Machine-learning estimates, not calculations

At the ML-estimated r2SCAN level, In migration by the vacancy mechanism in SiC in F-43m (3C, on C's site, paired with a vacancy of C, charge 0) shows a migration barrier of 6.34 eV.